Task: estimate the ML-r²SCAN result for BeVO2(AsO4) [P21/c].
Answer: electronic permittivity 3.5

Q: What does ML-HSE06 give for Rb3SbSe3 [P213, cubic]?
A: The electronic permittivity is 3.9.

Task: estimate the ML-r2SCAN+U and HSE06 result for Sr3GaScO6 [R-3c, rhombohedral].
Answer: electronic permittivity 3.7

Q: What does ML-r2SCAN0 give for AcMoO4 [P-1, triclinic]?
A: The electronic permittivity is 4.1.

Q: What does ML-HSE06, on the structure from r2SCAN+rVV10 give for IrAsTe2S [P3m1, trigonal]?
A: The electronic permittivity in HSE06 is 19.

Task: estimate the ML-r²SCAN result for Mg5Sn2O3I8 [P-3m1, trigonal].
Answer: electronic permittivity by r2SCAN 5.1

Q: What does ML-HSE06 give for Mg5Si3Ge2Pb10S20 [I-42m, tetragonal]?
A: The electronic permittivity is 8.

Q: What does ML-HSE06 give for Ba4Mn3TiO12 [R-3m, rhombohedral]?
A: The electronic permittivity is 5.2.